Surrogate-model predictions

We ran estimated r2SCAN+rVV10 on hexagonal YB₂ (10-10) on top of hexagonal InGaO₃ (10-10) (remark: this method failed a lab check: work of separation) and found that its interfacial work of separation is 2.79 J m⁻².
We ran estimated r2SCAN+rVV10 on rhombohedral LiPb (10-11) on top of hexagonal Mo₂GaC (0001) and found that its interfacial work of separation is 2.8 J m⁻².